Surrogate-model predictions

We ran ML-r²SCAN+rVV10 on I-42d CuAlS<sub>2</sub>(110)/Pm-3m CsAu(110) and found that its interfacial work of separation is 0.79 J/m2.